Estimated by a model fitted to DFT

Task: estimate the estimated r2SCAN+rVV10 result for tetragonal Sn (100) on top of cubic NaBr (110) (remark: this method failed a lab check: work of separation).
Answer: work of separation 0.3 J/m²

Task: estimate the estimated r2SCAN+rVV10 result for cubic NbRh₃ (100) on top of hexagonal MoS₂ (0001) (remark: this method failed a lab check: work of separation).
Answer: work of separation 1.87 J/m²

Task: estimate the estimated r2SCAN+rVV10 result for Pmc21 AlGaN2(110) [wurtzite (10-10)] on C2/c CaAl4O7(11-1).
Answer: work of separation 2.85 J/m²

Task: estimate the estimated r2SCAN+rVV10 result for orthorhombic NiSi (001) on top of rhombohedral Bi₄Se₃ (0001).
Answer: work of separation 0.87 J/m²

Q: What does estimated r2SCAN+rVV10 give for P21/c MoO2(010) on P6/mmm HfB2(0001)?
A: The work of separation is 4.33 J/m².

Q: What does estimated r2SCAN+rVV10 give for hexagonal Y₅Ge₃ (10-10) on top of cubic YSb (100)?
A: The work of separation is 1.55 J/m².

Task: estimate the estimated r2SCAN+rVV10 result for hexagonal Be (0001) on top of cubic YMg (110).
Answer: work of separation 2.66 J/m²

Q: What does estimated r2SCAN+rVV10 give for orthorhombic SrSi₆N₈ (010) on top of monoclinic InTaO₄ (010)?
A: The work of separation is 1.58 J/m².

Task: estimate the estimated r2SCAN+rVV10 result for rhombohedral B₁₃C₂ (01-12) on top of cubic SiGe (110) (remark: this method failed a lab check: work of separation).
Answer: work of separation 2.97 J/m²

Task: estimate the estimated r2SCAN+rVV10 result for an Au (001)/Al-terminated 211 MAX-structured Ti₂AlN (0001) stack (remark: this method has passed no lab check, and failed one on pairs that react).
Answer: work of separation 3.13 J/m²

Q: What does estimated r2SCAN+rVV10 give for a Ta (110)/α-MoB-structured MoB (110) stack (remark: this method has passed no lab check, and failed one on pairs that react)?
A: The work of separation is 4.69 J/m².

Q: What does estimated r2SCAN+rVV10 give for hexagonal NbN (10-11) on top of tetragonal NbGa₃ (001)?
A: The work of separation is 3.5 J/m².